ML-r²SCAN gives TlHf2O3 (space group P63/mmc) an estimated band gap of 0.0 eV.
ML-optB86b-vdW gives Cs2SrTe2 (space group R-3m) an estimated band gap of 1.6 eV.
ML-r²SCAN gives triclinic Sc18Si6P8Ir2Pt3 (space group P1, No. 1) an estimated band gap of 0.0 eV.
ML-r²SCAN predicts that hexagonal Hf4InC2As (space group P-6m2, No. 187) has an estimated band gap of 0.0 eV.
ML-r²SCAN predicts that rhombohedral Co5Pt (space group R32, No. 155) has an estimated band gap of 0.0 eV.
ML-r²SCAN predicts that tetragonal Si15ZnSn4 (space group P4/mmm, No. 123) has an estimated band gap of 0.0 eV.
ML-r2SCANh gives monoclinic Ag4BiIn3(SeO4)8 (space group C2/m, No. 12) an estimated band gap of 2.9 eV.
ML-r²SCAN gives trigonal CoCaBi2 (space group P-3m1, No. 164) an estimated band gap of 0.0 eV.
ML-LDA gives cubic Pd2HfSr (space group Fm-3m, No. 225) an estimated band gap of 0.0 eV.
ML-r²SCAN predicts that orthorhombic Ca2OCl2 (space group Ibam, No. 72) has an estimated band gap of 4.7 eV.
ML-r²SCAN predicts that trigonal K3Ti8O8Br4 (space group P-3m1, No. 164) has an estimated band gap of 0.0 eV.
ML-r²SCAN predicts that tetragonal IrZnTl2 (space group P42/mnm, No. 136) has an estimated band gap of 0.0 eV.